YbMnPtP₂ (I-4m2) by ML-r²SCAN => rms Fermi velocity 2.72 ×10⁵ m/s
Ti$_3$AgC (titanium silver carbide) (Pm-3m) by ML-r²SCAN => rms Fermi velocity 3.20 ×10⁵ m/s
Chevrel-type NaMo$_6$S$_8$ by ML-r²SCAN => rms Fermi velocity 1.65 ×10⁵ m/s
Sc$_3$AuZn$_2$ intermetallic (P4/mmm) by ML-r²SCAN => rms Fermi velocity 4.39 ×10⁵ m/s